orthorhombic ZnMn2La6 (space group Immm) was studied in ML-DFT (r2SCAN), where its plasma frequency equals 1.73 eV.
hexagonal Sm2Si3O9 (space group P6_3/mcm) was studied in ML-HSE06, on the structure from r2SCAN, where its electronic permittivity equals 2.71.
monoclinic PuCa2LiO6 (space group P2_1/c) was studied in ML-hybrid DFT (HSE06), where its electronic permittivity equals 4.18.
Within ML-r2SCAN+rVV10 with HSE06 band edges, Au on Sn's site in Mg2SnSiAs4 (space group I-4) (remark: further charges may be stable) is found to have a transition level above valence band (+1/0) of 0.37 eV.